Machine-learning estimates, not calculations

Crystal & Space group & Case & Functional & Result \\
\hline
h-BN & P63/mmc & Sc on B's site next to W on B's site & ML-estimated HSE06 & binding energy (positive if they attract) (Sc_B(0) + W_B(0) → Sc_B–W_B(0)) 0.86 eV \\
diamond-cubic Ge & Fd-3m & nearest-neighbor pair of a Mn interstitial and interstitial C & ML-HSE06 & binding energy (positive if they attract) (C_i(0) + Mn_i(0) → C_i–Mn_i(0)) 1.8 eV \\
2H-tungsten disulphide & P6$_3$/mmc & oxygen atom occupying a sulfur lattice site next to vanadium at an interstitial site & estimated HSE06 hybrid DFT & pair binding energy (neutral defects, positive if bound) 0.19 eV \\
zinc-blende CdTe & - & extra, interstitial C atom next to interstitial H & ML-estimated HSE06 & charge-neutral pair binding energy 1.01 eV \\
HfZrO4 & Pc & N_i interstitial beside Cu in place of one Zr atom, an ordered alloy & ML-predicted HSE06 & energy released by the reaction Cu_Zr(-2) + N_i(0) → Cu_Zr–N_i(-2) 1.19 eV \\
zircon-type ZrSiO4 & - & substitutional Sb on the Si site paired with a single Lu atom replacing Si at nearest-neighbour distance & surrogate HSE06 & binding energy associated with Lu_Si(+1) + Sb_Si(+1) → Lu_Si–Sb_Si(+2) -0.08 eV \\
4H-SiC & - & Ge_Si substitution next to a Sc_C substitution & ML-estimated HSE06 & binding energy with pair and constituents neutral 0.21 eV \\
wurtzite AlN & - & molybdenum atom occupying an aluminum site paired with tantalum in place of one aluminum atom & ML-HSE06 & pair binding energy at total charge -1 1.35 eV \\
Si-I & - & complex of Sn on the Si sublattice and interstitial Be at nearest-neighbour separation & ML-estimated HSE06 & binding energy of the pair in charge state +2 0.1 eV \\
zinc-blende GaP & F-43m & Si_Ga substitutional defect in the first coordination shell of an extra C atom between lattice sites & ML-predicted HSE06 & complex binding energy, Si_Ga(+1) + C_i(0) → Si_Ga–C_i(+1) 0.51 eV \\
zinc-blende AlAs & - & nearest-neighbour configuration of one C atom in an interstitial position and Si occupying one Al site & ML-estimated HSE06 & binding energy with pair and constituents neutral 1.56 eV \\
wurtzite GaN & - & extra, interstitial F atom paired with interstitial N & ML-HSE06 & complex binding energy with E_F at mid-gap 1.08 eV \\